Surrogate-model predictions

surrogate r2SCAN+rVV10 gives Os(0001)/Na2O(110) (remark: this method failed a lab check: a work of adhesion's change between two substrates) a work of interfacial separation per unit area of 1.19 J/m².